Machine-learning estimates, not calculations

According to ML-predicted HSE06 hybrid DFT, N diffusing interstitially in cubic silicon carbide [F4̄3m, No. 216] (3C, singly negative) has a migration barrier of 2.45 eV.
According to ML-HSE06 hybrid DFT, the vacancy–Sb complex (VHf–SbZr) in monoclinic ordered Hf₀.₅Zr₀.₅O₂ [Pc, No. 7] (an ordered alloy) (remark: shallow levels aren't counted) has a transition level above valence band (0/-3) of 1.72 eV.